Crystal & Space group & Theory & Sunlight absorbed by an opaque piece [%] \\
\hline
Nb$_4$VW$_3$ & Pmmm & ML-r2SCAN & 35 \\
LiAl$_3$Si$_6$ & Cmmm & ML-r2SCAN & 53 \\
ThCoC & P4$_2$/mmc & ML-r2SCAN & 47 \\
Y$_6$P$_3$Se$_2$S & C2/m & ML-r2SCAN & 52 \\